Approximate values from a learned model for possibly hypothetical materials (not first-principles results)

Calculations on Sr$_{2}$ZnNiB$_{2}$O$_{7}$ (space group P$\bar{1}$) with ML-r²SCAN+rVV10 (remark: without LO-TO splitting) yield a maximum zone-center phonon frequency (no LO-TO splitting) of 1268 cm-1.
Calculations on migration of the Ag vacancy in silver indium selenide (AgInSe$_{2}$) (space group I$\bar{4}$2d) (ion charge: 1, path: the easiest) with ML-HSE06 on a learned potential's paths yield a migration energy of 0.58 eV.